These calculated values have been blurred a little, so none is exact

[approximate HSE06] beta-Ga2O3, O monovacancy next to Zr replacing Ga: (+1/0) thermodynamic transition level above the valence band edge = 4.16 eV
[approximate HSE06] 2H-Se2W, Nb replacing W next to N replacing Se: (-1/-2) thermodynamic transition level above the valence band edge = 0.86 eV
[approximate HSE06] Cu2O [Pn-3m], Zn on Cu's site: (0/-1) thermodynamic transition level above the valence band edge = 2.47 eV
[approximate HSE06] hexagonal GaN, C replacing N next to B replacing Ga (remark: B_Ga–C_N(+4) has rearranged away from the named sites; B_Ga–C_N(+3) has rearranged away from the named sites): (+4/+3) thermodynamic transition level above the valence band edge = 0.01 eV
[approximate HSE06] m-HfO2, O monovacancy next to Sc replacing Hf: (+2/+1) thermodynamic transition level above the valence band edge = 0.18 eV
[approximate HSE06] HfO4Zr [Pc], O monovacancy next to Ga replacing Hf, ordered arrangement of the alloy atoms: (-1/-2) thermodynamic transition level above the valence band edge = 4.84 eV
[approximate HSE06] β-N4Si3 [P63/m], Si antisite on the N site next to B replacing Si (remark: B_Si–Si_N(0) can rearrange into a lower defect; B_Si–Si_N(-2) can rearrange into a lower defect; B_Si–Si_N can rearrange into a lower defect): (0/-2) thermodynamic transition level above the valence band edge = 4.06 eV
[approximate HSE06] 4H-SiC [P63mc], Ga on Si's site next to Si on C's site (remark: Ga_Si–Si_C(+5) can rearrange into a lower defect; Ga_Si–Si_C(+5) may not be converged; Ga_Si–Si_C(+1) can rearrange into a lower defect; Ga_Si–Si_C can rearrange into a lower defect): (+5/+1) thermodynamic transition level above the valence band edge = 0.27 eV
[approximate HSE06] monoclinic O2Zr, Y replacing Zr next to C replacing O: (+3/+2) thermodynamic transition level above the valence band edge = 3.2 eV
[approximate HSE06] alpha-quartz SiO2 [P3221], B on Si's site next to interstitial Cu: (+1/0) thermodynamic transition level above the valence band edge = 3.06 eV
[approximate HSE06] alpha-Al2O3, Y replacing Al next to Ca replacing Al: (+1/0) thermodynamic transition level above the valence band edge = 0.56 eV
[approximate HSE06] wurtzite AlN [P63mc], H in an interstitial position next to Zn replacing Al: (+1/0) thermodynamic transition level above the valence band edge = 0.56 eV
[approximate HSE06] diamond cubic Si [Fd-3m], substitutional Pt impurity next to a substitutional In impurity: (+1/0) thermodynamic transition level above the valence band edge = -0.06 eV
[approximate HSE06] HfO4Si [I41/amd], Si antisite on the Hf site next to a Si antisite on the Hf site: (+2/+1) thermodynamic transition level above the valence band edge = 0.7 eV
[approximate HSE06] cubic AlAs, As monovacancy next to Te replacing As (remark: the host may rearrange around Te_As–v_As(-1); Te_As–v_As can rearrange into a lower defect): (0/-1) thermodynamic transition level above the valence band edge = 1.64 eV
[approximate HSE06] h-BN [P63/mmc], Si replacing B next to a N antisite on the B site (remark: the host may rearrange around N_B–Si_B(0)): (+1/0) thermodynamic transition level above the valence band edge = 2.74 eV
[approximate HSE06] wurtzite ZnO [P63mc], F on O's site next to a vacancy of Zn: (+1/0) thermodynamic transition level above the valence band edge = 0.18 eV
[approximate HSE06] wurtzite BeO, Li replacing Be: (0/-1) thermodynamic transition level above the valence band edge = 0.88 eV
[approximate HSE06] rutile SnO2 [P42/mnm], In on Sn's site next to N on O's site (remark: In_Sn–N_O(+4) may not be converged): (+4/+3) thermodynamic transition level above the valence band edge = 1.29 eV
[approximate HSE06] rhombohedral LaAlO3 [R-3c], N on O's site next to a vacancy of La: (-3/-4) thermodynamic transition level above the valence band edge = 2.76 eV
[approximate HSE06] diamond-cubic Ge, S–vacancy pair: (+1/0) thermodynamic transition level above the valence band edge = -0.07 eV
[approximate HSE06] cubic O3Y2 [Ia-3], O self-interstitial next to F replacing O (remark: F_O–O_i(-1) has rearranged away from the named sites; F_O–O_i(-2) has rearranged away from the named sites; at or just beyond a band edge in HSE06): (-1/-2) thermodynamic transition level above the valence band edge = 5.78 eV
[approximate HSE06] TeZn [F-43m], Cl replacing Te next to Al replacing Zn (remark: the host may rearrange around Al_Zn–Cl_Te(0); Al_Zn–Cl_Te(-2) can rearrange into a lower defect; the host may rearrange around Al_Zn–Cl_Te(-2); Al_Zn–Cl_Te can rearrange into a lower defect): (0/-2) thermodynamic transition level above the valence band edge = 1.84 eV
[approximate HSE06] Si2N2O [Cmc21], N on O's site next to N on O's site: (+1/0) thermodynamic transition level above the valence band edge = 1.9 eV